Machine-learning estimates, not calculations

NbIr₃(110)/CoGa(111) was studied in ML-estimated r2SCAN+rVV10, where its ideal work of separation (W_sep) equals 4.64 J/m2.